Estimates from a network trained on simulations

Ba4Te3 (I-43d) by ML-r²SCAN+rVV10 => shear modulus G 15 GPa
PdTe$_2$/1L-GaSe contact by ML-r²SCAN+rVV10 with HSE06 band edges (remark: this method failed a lab check) => φ$_{Bn}$ 1.3 eV
CrPd14Ga (P4/mmm) by ML-r2SCAN => plasma frequency ω$_p$ 4.2 eV
Ni(111) on Nb2O5(110) (B-type pentoxide structure) by ML-r²SCAN+rVV10 (remark: this method failed a lab check) => interfacial cleavage energy 1.3 J m⁻²
C8H6O6Pb (P-1) by ML-r2SCAN => bulk elastic modulus 27 GPa
hexagonal AlB$_2$ (No. 191), (0001) slab by ML-r2SCAN => adsorption energy of OH calculated with the r²SCAN functional -1.6 eV
rhombohedral TiO$_2$ (No. 166), (10-11) slab, from the bulk band edges by ML-HSE06 => E$_{vac}$ − E$_{VBM}$ 8.7 eV
V3Pt on ZnTe(110) by ML-r²SCAN with HSE06 band edges (remark: this method failed a lab check) => φ$_{Bn}$ 1.0 eV
melt-quenched amorphous Hf$_{34.9}$Al$_{1.5}$O$_{47.1}$N$_{16.6}$ by ML-r²SCAN with HSE06's shift (remark: a learned potential made the glass; this method failed a lab check) => estimated Tauc gap 3.8 eV
melt-quenched amorphous Te-In-Si (18 at.% In and 15 at.% Si, balance Te) by ML-r²SCAN+rVV10 (remark: a learned potential made the glass) => elastic modulus 20 GPa
Fr3Rb2H5 (P-1), (001) surface, from the bulk band edges by ML-r²SCAN+rVV10 => E$_{vac}$ − E$_{VBM}$ 3.0 eV
I4/mmm Bi2O2Se(103) on P-3m1 Ti2O(10-10) by ML-r²SCAN+rVV10 (remark: this method failed a lab check) => work of separation (WoS) 3.7 J m⁻²